Machine-learning estimates, not calculations

Compound	Theory	Remark	Work of separation [J/m²]
Cmcm TaB(111)/R-3m Sb(0001) stack	ML-r2SCAN+rVV10	-	1.6
Pm-3m NiAl(111)/R-3m NaYS2(0001) stack	ML-r2SCAN+rVV10	this method failed a lab check: work of separation	1.1
Fm-3m Pd(111)/P6_3/mmc PdTe(10-10) stack	ML-r2SCAN+rVV10	-	2.3
P6_3/mmc Er(0001)/P6_3mc GaN(10-10) stack	ML-r2SCAN+rVV10	this method failed a lab check: work of separation	3.3
Pmmn Cu3Sn(021)/P6_3/mmc Nb4AlC3(0001) stack	ML-r2SCAN+rVV10	-	3.6
Pm-3n V3Ge(100)/Fm-3m RbCl(100) stack	ML-r2SCAN+rVV10	this method failed a lab check: work of separation	0.9
Pnma Pt3Ge2(100) on P63/mmc Zn(0001)	ML-r2SCAN+rVV10	-	2.7
Pnma SrHfO3(010)/Pnma CuSbS2(001) stack	ML-r2SCAN+rVV10	-	0.8
Sr(111) coating on YSi(010)	ML-r2SCAN+rVV10	this method has passed no lab check, and failed one on pairs that react	1.2
Fm-3m LaN(100) on P42/mnm SnO2(101)	ML-r2SCAN+rVV10	-	2
Fm-3m Ir2P(110)/F-43m AlP(100) stack	ML-r2SCAN+rVV10	this method failed a lab check: work of separation	3
I4/mmm ZrAl3(001) on P-6m2 NbN(10-10)	ML-r2SCAN+rVV10	-	3.5
Fm-3m ZrB12(111)/P6_3/mmc V2AlC(0001) stack	ML-r2SCAN+rVV10	-	7.9
P2_13 PdGa(100)/Immm LiC(101) stack	ML-r2SCAN+rVV10	this method failed a lab check: work of separation	0.7
P6222 NbSi2(10-10) on Cmcm Sr2Ta2O7(010)	ML-r2SCAN+rVV10	this method failed a lab check: work of separation	1.1
Pnnm Pd2B(010)/Fd-3m LaPt2(110) stack	ML-r2SCAN+rVV10	-	3.2
I4/mmm Sr3Ti2O7(001)/P-3m1 AgScSe2(10-14) stack	ML-r2SCAN+rVV10	-	0.9
Fm-3m TiN(100)/Pm-3m Ti3AlN(100) stack	ML-r2SCAN+rVV10	-	4
Pm-3m Sr3SnO(100)/Cmcm BaPd(010) stack	ML-r2SCAN+rVV10	-	0.9
P63/mmc NiSb(10-10) on Pnma Sr2Ge(001)	ML-r2SCAN+rVV10	this method failed a lab check: work of separation	1.5
Cmcm HfSi2(001)/Ia-3 Ho2O3(110) stack	ML-r2SCAN+rVV10	this method failed a lab check: work of separation	1.7
I4_1/amd Sn(110)/P-3m1 SrMg2As2(10-11) stack	ML-r2SCAN+rVV10	this method failed a lab check: work of separation	0.7
Im-3m Na(110) on P21/c SrBiO3(010)	ML-r2SCAN+rVV10	this method failed a lab check: work of separation	1.9
Pm-3n Mo3Ga(110)/I23 Bi12GeO20(110) stack	ML-r2SCAN+rVV10	this method failed a lab check: work of separation	2.7
P42/mnm ZnF2(100) on R-3m RbLuSe2(10-14)	ML-r2SCAN+rVV10	-	0.8
Fd-3m MgCu2(111)/Pnnm CrB4(001) stack	ML-r2SCAN+rVV10	-	3.6
Pm-3m YbHg(110)/I4/mmm In(001) stack	ML-r2SCAN+rVV10	-	1.6
P312 SrGeTeO6(11-20)/Pnma YAlO3(110) stack	ML-r2SCAN+rVV10	-	2.2
Zn(0001) coating on Pd-terminated PdCoO2(0001)	ML-r2SCAN+rVV10	this method has passed no lab check, and failed one on pairs that react	3.7
P4/mbm YB4(100) on I222 Ag2BaSnS4(010)	ML-r2SCAN+rVV10	this method failed a lab check: work of separation	2.1
Tl(0001) on AlN(10−10) (wurtzite structure)	ML-r2SCAN+rVV10	this method failed its lab check	0.9
Cmcm BaPd(010)/Pa-3 MgSe2(110) stack	ML-r2SCAN+rVV10	this method failed a lab check: work of separation	2.2